Estimates for ideal, clean interfaces

With estimated r²SCAN+rVV10, we obtain for the hexagonal chromium aluminum carbide (0001)/monoclinic cobalt monogermanide (110) interface an ideal work of separation (W_sep) of 4.4 J/m^2.